## triclinic Sn3Zn4Zr3O16 (#2)
ML-r²SCAN results
mean linear CTE at 300 K: 5.0 10⁻⁶/K

## MgF2(100) with a SiO2(110) (I-42d) overlayer
ML-r2SCAN+rVV10 with HSE06 band edges results
VBM of the film relative to the substrate: 1.55 eV